Estimated by a model fitted to DFT

We ran surrogate HSE06 on Li on Hf's site next to Zr on Hf's site in monoclinic HfO2 (P21/c) (remark: shallow levels aren't counted) and found that its thermodynamic -1/-3 level above the valence band is 1.73 eV.
We ran ML-HSE06 on Cl on C's site next to Cl on C's site in diamond (C) (remark: shallow levels aren't counted) and found that its ε(0/-1) above the valence band maximum is 4.27 eV.
We ran surrogate HSE06 on the Al_Si-Cu_Hf complex in HfSiO4 (I41/amd) (remark: shallow levels aren't counted) and found that its transition level above valence band (+1/0) is 0.27 eV.
When a nearest-neighbor pair of a Ti atom occupying an In site and substitutional Mo on the In sublattice in bixbyite In2O3 (Ia-3) is calculated with ML-HSE06 (remark: shallow levels aren't counted), the transition level above valence band (+4/+3) is 1.4 eV.
When an interstitial vanadium atom next to a Nb dopant on a Zr site in monoclinic zirconium dioxide (P21/c) is calculated with estimated hybrid DFT (HSE06) (remark: shallow levels aren't counted), the transition level ε(3+/2+) measured from the VBM is 2.9 eV.
When N in an interstitial position paired with vanadium in an interstitial position in Si is calculated with estimated hybrid DFT (HSE06) (remark: shallow levels aren't counted), the transition level above valence band (+1/0) is 0.7 eV.
We ran ML-HSE06 on the nearest-neighbour pair of one Ti atom in place of a host Al atom and one Mo atom in place of a host Al atom in α-Al2O3 (remark: shallow levels aren't counted) and found that its transition level for +1/0 relative to the VBM is 4.23 eV.
We ran surrogate HSE06 on the 1NN complex of a vacant C site with an extra Co atom between lattice sites in 4H-SiC (remark: shallow levels aren't counted) and found that its position of the +2/+1 level above the VBM is 0.79 eV.
When the 1NN complex of a single Sc atom replacing Si with substitutional Ga on the Si site in α-quartz SiO2 is calculated with ML-estimated HSE06 (remark: shallow levels aren't counted), the +1/0 level, VBM-referenced is 0.53 eV.
We ran ML-estimated HSE06 on Hf on the Ga sublattice next to the K_Ga substitutional defect in wurtzite GaN (remark: shallow levels aren't counted) and found that its E(+1/0) − E_VBM is 0.75 eV.
We ran ML-estimated HSE06 on the Nb-on-B substitution and Si on the B sublattice side by side in bulk hexagonal BN (remark: shallow levels aren't counted) and found that its ε(-1/-2) referenced to the valence band edge is 5.53 eV.
We ran ML-estimated HSE06 on the first-neighbour pair formed by substitutional N on the O site and the N interstitial in Hf0.5Zr0.5O2 in hafnia's polar orthorhombic form, with Hf and Zr in alternate (001) planes (remark: shallow levels aren't counted) and found that its ε(+2/+1) above the valence band maximum is 2.12 eV.
We ran surrogate HSE06 on Hf on Al's site next to interstitial Mn in rhombohedral LaAlO3 (remark: shallow levels aren't counted) and found that its ε(+3/+2) referenced to the valence band edge is 2.49 eV.
When C on the N sublattice as a nearest neighbour of Se at a site normally held by N in Si2N2O (Cmc21) is calculated with ML-estimated HSE06 (remark: shallow levels aren't counted), the transition level above valence band (0/-2) is 5.56 eV.
We ran ML-estimated HSE06 on P occupying one O site next to Si on the Ga sublattice in beta-Ga2O3 (C2/m) (remark: shallow levels aren't counted) and found that its thermodynamic +4/+2 level above the valence band is 1.48 eV.
When one Sc atom in an interstitial position directly beside substitutional K on the Sc site in bixbyite Sc2O3 is calculated with surrogate HSE06 (remark: shallow levels aren't counted), the transition level for 0/-1 relative to the VBM is 5.17 eV.
When Mo on Zn's site next to N on O's site in wurtzite ZnO is calculated with surrogate HSE06 (remark: shallow levels aren't counted), the ε(+2/+1) above the valence band maximum is 1.3 eV.